# Output of a DFT surrogate

Ba5SiO4Cl6 (C2) / ML-r²SCAN / electron-polaron binding energy E_b: 112 meV
WMoZn2Sr4O12 (R-3) / ML-r²SCAN / electron-polaron binding energy E_b: 277 meV
In2SbP (P-4m2) / ML-r²SCAN+rVV10 and r²SCAN / electron-polaron binding energy E_b: 0 meV
Ti3Sb2O9 (Pm) / ML-r²SCAN+rVV10 and r²SCAN / electron-polaron binding energy E_b: 264 meV
CdSrCl4 (I41/a) / ML-r²SCAN+rVV10 and r²SCAN / electron-polaron binding energy E_b: 87 meV
Cs2Ba2LiCaNbTe7 (Pc) / ML-r²SCAN+rVV10 and r²SCAN / electron-polaron binding energy E_b: 45 meV
Cs5BrF4 (C2/m) / ML-r²SCAN+rVV10 and r²SCAN / electron-polaron binding energy E_b: 118 meV
In6AsP5 (C222) / ML-r²SCAN / electron-polaron binding energy E_b: 5 meV